# Surrogate-model predictions (not calculations)

| Crystal | Symmetry | Theory | Remark | Highest Γ-point phonon frequency [cm^-1] |
|---|---|---|---|---|
| NdAlNi2AgW2O12 | C2/c | ML-DFT-HSE06 | without LO-TO splitting | 887 |